Within ML-r2SCAN meta-GGA, Cs2HfO3 [Cmc21] is found to have a static dielectric constant of 10.2.